Estimates for ideal, clean interfaces

With ML-r²SCAN+rVV10, we obtain for cubic BaMoO3(100) on bcc Ta(100) a work of separation of 4.02 J m⁻². With ML-r²SCAN+rVV10, we obtain for cubic KZnF3(100) on PbFCl-type LaSF(101) a work of separation of 1.08 J m⁻². Calculations on L12 Ni3Si(111) on rhombohedral Fe2O3(0001) with ML-r²SCAN+rVV10 (remark: this method failed a lab check: work of separation) yield a work of separation of 1.92 J m⁻². Calculations on rock-salt ThSe(100) on trigonal Ag2F(01-11) with ML-r²SCAN+rVV10 yield a work of separation of 2.19 J m⁻². Calculations on CuAu(101) on a TiAl-terminated Ti3AlN(001) (antiperovskite structure) substrate with ML-r²SCAN+rVV10 (remark: this method has passed no lab check, and failed one on pairs that react) yield a work of separation of 2.97 J m⁻². Calculations on fcc Co(100) on c-BN(100) with ML-r²SCAN+rVV10 (remark: this method failed a lab check: work of separation) yield a work of separation of 3.96 J m⁻². Calculations on hexagonal NbB2(0001) on antiperovskite Sr3BiN(110) with ML-r²SCAN+rVV10 (remark: this method failed a lab check: work of separation) yield a work of separation of 1.34 J m⁻². Calculations on 1T-PdTe2(0001) on hexagonal NbSi2(0001) with ML-r²SCAN+rVV10 yield a work of separation of 1.59 J m⁻².